Ta(110) on Pb-terminated PbTiO3(100)
functional: ML-r²SCAN+rVV10 with HSE06 band edges
n-type Schottky barrier: 0.5 eV

RuAl(110) on AlF3(10−10)
functional: ML-r²SCAN+rVV10 with HSE06 band edges
n-type Schottky barrier: 2.6 eV

Re(0001) on La2O3(0001)
functional: ML-r²SCAN+rVV10 with HSE06 band edges
n-type Schottky barrier: 1.9 eV

K(110) on Sc2O3(110)
functional: ML-r²SCAN+rVV10 with HSE06 band edges
n-type Schottky barrier: 1.2 eV